compound; space group; functional; estimated VBM–CBM gap [eV]
orthorhombic RbLiO; Pnma, No. 62; ML-HSE06; 3.94
monoclinic MgAlPbN3; Cc, No. 9; ML-HSE06; 1.95
monoclinic Li6InGa2Rh3S12; P21/m, No. 11; ML-HSE06; 2.30
KTlSe2; I4/mcm; ML-HSE06; 1.67
tetragonal Fe3NiBF14; I41/a, No. 88; ML-HSE06; 3.97
hexagonal CaSiN2; P63/mmc, No. 194; ML-HSE06; 3.33
MnFeF6; P-1; ML-HSE06; 2.86
triclinic Ce7SiNi7PtO25; P-1, No. 2; ML-DD-r²SCANH with spin-orbit coupling; 2.25
rhombohedral Y4Ru3NbO12; R-3m, No. 166; ML-HSE06; 0.97
orthorhombic K2PdSr; Cmcm, No. 63; ML-HSE06; 0.00
tetragonal CuAl2S4; I-4, No. 82; ML-HSE06; 0.00
Ga5O12; P21/c; ML-HSE06; 2.72